A fitted model's guesses (not first-principles results)

ML-r2SCAN+rVV10 and r2SCAN gives orthorhombic S4SiSr2 [Ama2, #40] a largest longitudinal open-circuit electric field per unit uniaxial stress of 155 mV m/N.

ML-r2SCAN with spin–orbit coupling predicts that monoclinic AgAuP3 [C2/m, #12] has a r2SCAN+SOC band gap of 0.30 eV.

ML-r²SCAN predicts that monoclinic Ni2ThZr5 [P21/m, #11] has a CIELAB lightness L* of 81.8.

ML-r²SCAN gives tetragonal LuMn2Si2 [I4/mmm, #139] a ρλ along the worst axis of 22.1 ×10⁻¹⁶ Ω m².

ML-r2SCAN+rVV10 gives Ta2V2Te16MoW3 [I4mm] a second-order elastic constant C11 of 104 GPa.

ML-r²SCAN gives hexagonal Ni2Sc3Se3 [P-62m, #189] a root-mean-square Fermi velocity of 2.64 ×10⁵ m/s.

ML-r²SCAN gives trigonal BaHfO8V2 [P-3, #147] a largest phonon DOS gap of 311 cm^-1.

ML-r2SCAN with spin–orbit coupling gives orthorhombic AsF2O2Rb [Pnma, #62] a spin splitting ΔCB of 0.0 meV.